Formula; Theory; Remark; Result
BaS3(001)/MoSe2(0001) stack, coincidence cell 2; ML-r²SCAN+rVV10 with HSE06 band edges; -; hole barrier from BaS3 into MoSe2 -1.27 eV
CuPN2(110)/AgLaOS(001) stack; ML-r²SCAN+rVV10 with HSE06 band edges; -; hole barrier from CuPN2 into AgLaOS -0.26 eV
Cu3NbSe4(100)/trigonal GeO2(10-11) stack; ML-r²SCAN+rVV10 with HSE06 band edges; -; hole barrier from Cu3NbSe4 into GeO2 3.39 eV
PbF2(110)/Ga2Te5(121) stack; ML-r²SCAN+rVV10 with HSE06 band edges; -; hole barrier from PbF2 into Ga2Te5 -2.38 eV
Pbca PdS2(001) on P-43m Cu3NbSe4(100); ML-r²SCAN+rVV10 with HSE06 band edges; -; hole barrier from PdS2 into Cu3NbSe4 0.14 eV
MgAl2O4(111)/ZnO(0001)B stack, coincidence cell 2; ML-r²SCAN+rVV10 with HSE06 band edges; -; hole barrier from MgAl2O4 into ZnO -0.56 eV
Ba3P4(010)/ScF3(110) stack; ML-r²SCAN+rVV10 with HSE06 band edges; -; hole barrier from Ba3P4 into ScF3 6.62 eV
MgO2H2(0001)/InP(111)A stack, coincidence cell 2; ML-r²SCAN+rVV10 with HSE06 band edges; -; hole barrier from MgO2H2 into InP -2.88 eV
BeO(10-10)/SiB3(110) stack, coincidence cell 2; ML-r²SCAN+rVV10 with HSE06 band edges; -; hole barrier from BeO into SiB3 -4.18 eV
SiGe(110)/Sr3As4(110) stack; ML-r²SCAN+rVV10 with HSE06 band edges; -; hole barrier from SiGe into Sr3As4 0.44 eV
BaHfN2(001)/CsF(100) stack; ML-r²SCAN+rVV10 with HSE06 band edges; -; hole barrier from BaHfN2 into CsF 5.14 eV
InP(110)/MgAl2Se4(0001) stack, coincidence cell 2; ML-r²SCAN+rVV10 with HSE06 band edges; -; hole barrier from InP into MgAl2Se4 0.00 eV
hexagonal CuAlO2(10-10)/SrNiF6(11-20) stack; ML-r²SCAN+rVV10 with HSE06 band edges; -; hole barrier from CuAlO2 into SrNiF6 2.51 eV
PtS(112)/BaTe3(101) stack; ML-r²SCAN+rVV10 with HSE06 band edges; -; hole barrier from PtS into BaTe3 0.15 eV
SnS2(0001)/KAlSe2(101) (I-42d) stack; ML-r²SCAN+rVV10 with HSE06 band edges; -; hole barrier from SnS2 into KAlSe2 -1.43 eV
MgS(100)/CuGaSe2(103) stack; ML-r²SCAN+rVV10 with HSE06 band edges; -; hole barrier from MgS into CuGaSe2 -1.40 eV
CdTe(100)/Hf2N2S(01-11) stack, coincidence cell 2; ML-r²SCAN+rVV10 with HSE06 band edges; -; hole barrier from CdTe into Hf2N2S 0.53 eV
SrS(100)/Bi2Se3O10(100) stack; ML-r²SCAN+rVV10 with HSE06 band edges; -; hole barrier from SrS into Bi2Se3O10 2.28 eV
P42/mnm NiF2(101) on R-3c Al2O3(0001); ML-r²SCAN+rVV10 with HSE06 band edges; -; hole barrier from NiF2 into Al2O3 -0.69 eV
NiO(100)/Ge(111) stack; ML-r²SCAN+rVV10 with HSE06 band edges; -; hole barrier from NiO into Ge -1.82 eV
ZnTe(110)/AlGaAs2(100) [zincblende (110)] stack; ML-r²SCAN+rVV10 with HSE06 band edges; -; hole barrier from ZnTe into AlGaAs2 -0.07 eV
CdF2(110)/SnO2(110) stack, coincidence cell 3; ML-r²SCAN+rVV10 with HSE06 band edges; -; hole barrier from CdF2 into SnO2 -1.83 eV
SrMg2Sb2(0001)/ZnGa2O4(111) stack; ML-r²SCAN+rVV10 with HSE06 band edges; -; hole barrier from SrMg2Sb2 into ZnGa2O4 3.71 eV
C2221 BaNb2O6(021) on Fm-3m TmN(100); ML-r²SCAN+rVV10 with HSE06 band edges; 4f levels left out; hole barrier from BaNb2O6 into TmN -3.46 eV
BaSb2O6(10-11)/NdPdBi(100) stack; ML-r²SCAN+rVV10 with HSE06 band edges; 4f levels left out; hole barrier from BaSb2O6 into NdPdBi -4.45 eV
polar orthorhombic ZrO2(110)/CuBSe2(110) stack; ML-r²SCAN+rVV10 with HSE06 band edges; -; hole barrier from ZrO2 into CuBSe2 -3.36 eV
Ba2HfS4(001)/Sr3SiO5(101) stack; ML-r²SCAN+rVV10 with HSE06 band edges; -; hole barrier from Ba2HfS4 into Sr3SiO5 0.84 eV
Mg2GeO4(110)/ScTaO4(110) stack, coincidence cell 2; ML-r²SCAN+rVV10 with HSE06 band edges; -; hole barrier from Mg2GeO4 into ScTaO4 -0.15 eV
Li3As(0001)/SnF3(111) stack; ML-r²SCAN+rVV10 with HSE06 band edges; -; hole barrier from Li3As into SnF3 3.03 eV
Ba2SnO4(001)/rhombohedral InSe(0001) stack; ML-r²SCAN+rVV10 with HSE06 band edges; -; hole barrier from Ba2SnO4 into InSe 0.31 eV
F-43m InSb(111)A on P-3m1 CaZn2P2(0001); ML-r²SCAN+rVV10 with HSE06 band edges; -; hole barrier from InSb into CaZn2P2 0.38 eV
GaSb(100)/BaAu2P4(001) stack, coincidence cell 2; ML-r²SCAN+rVV10 with HSE06 band edges; -; hole barrier from GaSb into BaAu2P4 0.49 eV